Calculated results with some random noise added

zinc-blende ZnS, +3 state of Cl_S–V_S pair; approximate r2SCAN (remark: The guest and the vacancy have formal charges of one sign, so they may repel, and be kept together only by the definition); long-range migration barrier (in all three dimensions) 1.24 eV
Mo (space group Im-3m), migration of interstitial B, bcc; approximate r2SCAN; migration barrier (in all three dimensions) 1.38 eV
hcp Ru, Ru-site Mg with an adjacent Ru vacancy; approximate r2SCAN; migration energy (in all three dimensions) 2.61 eV
YOF (space group R-3m), vacancy-mediated B_Y (V_Y partner) with charge -3, rhombohedral; approximate r2SCAN (remark: The lowest form's or the saddle's largest moves, in the smaller cell and then in HSE06, add up to over 0.8 Å, so HSE06's value is less sure); energy barrier for diffusion (excluding formation) (within the (0 0 1) plane) 2.78 eV
MgO (space group Fm-3m), Cl migration by the interstitial mechanism, rock-salt, charge -1; approximate r2SCAN; long-range migration barrier (in all three dimensions) 0.98 eV
hexagonal La2O3, Pt_int(0); approximate r2SCAN; migration barrier (within the (0 0 1) plane) 0.89 eV
HfO2 (space group Pca21), La migration by the interstitial mechanism, polar orthorhombic, charge +3; approximate r2SCAN (remark: In r2SCAN a form with the displaced host atom further from the guest, or the host further rearranged, lies up to 0.3 eV below the lowest compact form; The r2SCAN search in 96 sites also met a path whose top is at only about 2.9 eV); long-range migration barrier (along [0 0 1]) 3.15 eV
Al2O3 (space group C2/m), Ge(i) [0], θ-phase; approximate r2SCAN; long-range migration barrier (along [0 1 0]) 0.38 eV